{"compound": "Fe impurity in Cu at T = 500 K", "method": "ML-DFT (r2SCAN)", "grain-boundary segregation free energy ΔG_seg [eV]": -0.15}
{"compound": "monoclinic calcium thiocyanate", "space_group": "C2/c, #15", "system": "silicon-on-nitrogen substitution", "method": "ML-hybrid DFT (HSE06)", "remark": "further charges may be stable", "charge-state transition level (+1/0) referenced to the VBM [eV]": 1.87}
{"compound": "MnIr(112) (P4/mmm) contact on CuInSe2(110) (I-42d)", "method": "ML-r2SCAN+rVV10 with HSE06 band edges", "remark": "this method failed a lab check", "electron barrier height [eV]": -0.10}
{"compound": "P4/nmm PbClF(001) on Fm-3m PbTe(100)", "method": "ML-r2SCAN+rVV10", "remark": "this method failed a lab check", "W_sep [J/m^2]": 0.32}
{"compound": "Ta(110) (Im-3m) contact on LaSb5O12(10-11) (R-3m)", "method": "ML-r2SCAN+rVV10 with HSE06 band edges", "remark": "this method failed a lab check", "electron barrier height [eV]": 0.97}
{"compound": "tetragonal CuRh3Ca2Sb4", "space_group": "P-4m2, #115", "method": "ML-DFT (r2SCAN)", "estimated Eg [eV]": 0.00}
{"compound": "orthorhombic Ta2Bi2SrS9", "space_group": "Cmc21, #36", "system": "(110) surface, from the bulk band edges", "method": "ML-DFT (r2SCAN)", "E_vac − E_VBM [eV]": 6.22}
{"compound": "triclinic BeGe2P2", "space_group": "P1, #1", "method": "ML-r2SCAN and r2SCAN+rVV10", "low-frequency dielectric constant": 12.7}
{"compound": "orthorhombic scandium vanadate", "space_group": "Cmcm, #63", "system": "interstitial hydrogen atom", "method": "ML-r2SCAN with HSE06 band edges", "remark": "further charges may be stable", "charge-state transition level (+1/0) referenced to the VBM [eV]": 3.36}
{"compound": "CoPt(001) (P4/mmm) on top of BaZnOS(010) (Cmcm)", "method": "ML-r2SCAN+rVV10", "remark": "this method failed a lab check", "W_sep [J/m^2]": 1.30}
{"compound": "60.8HfO2·17Y2O3·22.2TiO2 glass", "method": "ML-r2SCAN+rVV10", "remark": "a learned potential made the glass", "dens. [g/cc]": 7.31}
{"compound": "As32Sb2Te59Se7 glass", "method": "ML-DFT (r2SCAN)", "remark": "a learned potential made the glass", "static dielectric constant": 27.0}